ML-r2SCAN+rVV10 predicts that MgI2 (0001)/HgCdTe2 (100) [zincblende (110)] (remark: this method failed a lab check) has a work of separation of 0.16 J/m^2.

ML-r2SCAN+rVV10 predicts that MgB7 (001)/BiNbO4 (110) (remark: this method failed a lab check) has a work of separation of 2.47 J/m^2.

ML-r2SCAN+rVV10 predicts that BaNb4O6 (001)/InP (110) (remark: this method failed a lab check) has a work of separation of 0.78 J/m^2.

ML-r2SCAN+rVV10 predicts that AgInO2 (01-12)/ZrO2 (110) (P4_2/mnm) (remark: this method failed a lab check) has a work of separation of 1.28 J/m^2.

ML-r2SCAN+rVV10 gives SnO2 (100)/HfSiO4 (110) (remark: this method failed a lab check) a work of separation of 1.96 J/m^2.

ML-r2SCAN+rVV10 predicts that ZnSnAs2 (110)/SrSn2As2 (0001) (remark: this method failed a lab check) has a work of separation of 0.50 J/m^2.

ML-r2SCAN+rVV10 gives Fm-3m CaO(100) on P63/mmc SiAs(10-11), fit 3 (remark: this method failed a lab check) a work of separation of 0.68 J/m^2.

ML-r2SCAN+rVV10 predicts that Im-3m W(110) on P6322 BaAl2O4(0001) (remark: this method failed a lab check) has a work of separation of 1.89 J/m^2.